About these data: all values are estimated by a machine-learned model of the named method and are neither calculated nor measured. Some random noise has been added.

ML-predicted HSE06 puts the pairing energy (neutral defects, positive if bound) for Ru on Si's site next to Ta on Si's site in zinc-blende SiGe (F-43m, an ordered alloy) at 1.07 eV.
Using ML-predicted r²SCAN, we find that the dopant segregation energy (positive if the dopant prefers the semiconductor interior to every interface site) for an interstitial lithium atom at the interface between Os (hcp) and Si (111) (remark: an idealized interface) is -0.26 eV.
ML-predicted r²SCAN segregation energy (energy change on moving the dopant from inside the semiconductor to its most stable interface site) for one antimony atom in place of a host Si atom at the SiGe (100) face beneath a layer of ScPt (relaxed from COD 1523662) (remark: an idealized interface): -0.6 eV.
Entry for the Br–Mo complex (Br_Si–Mo_i) in Si: ML-predicted HSE06 binding energy (positive if they attract) (between neutral defects) = 1.9 eV.
ML-predicted HSE06 | a vacancy decorated with four In on adjacent substitutional sites in diamond-cubic Ge (Fd-3m) after capturing vanadium at an interstitial site (remark: all defects neutral) | binding energy of the added interstitial | 2.0 eV
For Re on Ga's site next to Ti on Ga's site in β-Ga2O3 (C2/m), the ML-predicted HSE06 binding energy (positive if they attract) (between neutral defects) is 0.8 eV.
Next is the Ti_i defect at the interface of Ge (110) with an overlayer of WSi₂ (remark: an idealized interface), where ML-predicted r²SCAN puts the segregation energy (dopant energy at the best interface site minus that inside the semiconductor) at -3.03 eV.
In this work, the pairing energy for neutral defects (isolated defects minus complex) for interstitial N next to interstitial Pt in 3C-SiC (F-43m) at the ML-predicted HSE06 level is about 2.8 eV.
System: a complex of a substitutional Mn impurity and a substitutional Y impurity (Mn_Si–Y_Si) in diamond cubic elemental silicon; functional: ML-predicted HSE06; binding energy (positive if they attract) (between neutral defects): about 2.32 eV.
For a cluster of three In substituted next to a vacancy in Si (remark: all defects neutral), the total cluster binding energy at the ML-predicted HSE06 level of theory is 5.2 eV.
Note on an extra carbon atom between lattice sites bound to the vacancy-centred In2V cluster in silicon: interstitial trapping energy (energy before capture minus energy after, neutral charge states throughout) with ML-predicted HSE06 is about 4.43 eV.
For the binding energy (neutral defects, positive means attraction) of O at an interstitial site next to P-site N in gallium monophosphide, ML-predicted HSE06 yields 0.64 eV.
The ML-predicted HSE06 value of the binding energy (positive if they attract) (between neutral defects) for substitutional Cu on the Zr site adjacent to vanadium at an interstitial site in zircon (ZrSiO4) is about 8.1 eV.
